Estimated by a model fitted to DFT

formula, case, method, binding energy (positive if they attract) (between neutral defects) [eV]
polar orthorhombic HfO2, barium substituting for hafnium paired with titanium at a hafnium site, estimated HSE06, 0.95